Task: estimate the ML-r2SCAN result for GaZn4Sr2Si3 (space group No. 115).
Answer: plasma frequency 4.4 eV

Task: estimate the ML-r2SCAN+rVV10 result for Bi3TeSe3 (space group No. 11).
Answer: plasma frequency 3.8 eV

Q: What does ML-r2SCAN give for Mg2Au4Ba (space group No. 139)?
A: The plasma frequency is 4.7 eV.

Task: estimate the ML-r2SCAN result for Fe2CaGe2 (space group No. 12).
Answer: plasma frequency 2.0 eV